Estimated by a model fitted to DFT

P4/mmm PdHg(101) on P63/mmc Mg(0001) by estimated r²SCAN+rVV10 → work of separation 2.01 J/m²